Values estimated by a neural network for known or invented materials (not first-principles results)

Task: estimate the ML-r²SCAN result for BaCu2Ir (space group R-3m).
Answer: elastic stiffness C13 22 GPa

Q: What does ML-r²SCAN give for Eu(SeO3)F (space group Pnma)?
A: The elastic stiffness C13 is 35 GPa.